Formula	Symmetry	System	Functional	Result
Tl₂Cu₂GeTe₄	Fmm2, #42	at T = 300 K	ML-DFT-r2SCAN	lattice thermal diffusivity 0.280 mm²/s
Ba₂Au₃InAs₄	P4̄m2, #115	-	ML-r2SCAN+rVV10	reflectance (dip in reflectance) 42.3 %
Li₆ZnAs₂Te	R3̄m, #166	-	ML-r2SCAN+rVV10	volume 18.2 Å³ per atom
Si₂₀H₁₀Cl₂P₂S₂	P1̄, #2	-	ML-r2SCAN with spin–orbit coupling	conduction spin splitting coefficient α 0.0000 eV Å